Estimates, from a fitted model

# ML-estimated energy gap [eV]; ML-estimated formation enthalpy [eV/at.]; ML-estimated coefficient of thermal conductivity [W/m·K]; ML-estimated volume per atom [Å³]
Ga1.6Cu0.45S2.55 is 2.5, -0.87, 3.29, 20.2
Sr(LaO2)2 is 5.0, -3.52, 1.91, 16.68
Mn0.2Fe0.8Nb2O6 is 1.7, -2.62, 2.41, 11.44
Cs0.2Rb0.8Zn2B3O7 is 4.6, -2.41, 2.55, 13.16
Si0.8Sn0.2Sb is 0.70, 0.01, 8.3, 26.9
Ca0.08Ba1.92B6O11 is 5.9, -2.90, 3.29, 12.06
Sr2Cu2P2O is 1.1, -1.30, 1.99, 18.16
Tb4TmSbS9 is 1.9, -1.94, 0.73, 21.9
Cd0.98Hg0.02Se is 1.6, -0.72, 4.46, 28.1
Bi2Te1.56S1.44 (R-3m) is 0.25, -0.24, 0.91, 29.9
KMgCO3F is 7.4, -2.52, 2.38, 12.47
KCd0.16Cu3.84S3 is 1.4, -0.53, 1.44, 18.04
Cu0.1Li0.9GaO2 is 3.1, -2.24, 6.4, 10.60
In0.99Sn0.01Te is 0.41, -0.38, 0.86, 30.7
In0.75Ga0.25CuGeSe4 is 1.5, -0.48, 1.70, 24.4
Cs0.06Rb0.94Cd4As3 is 0.47, -0.29, 1.15, 26.8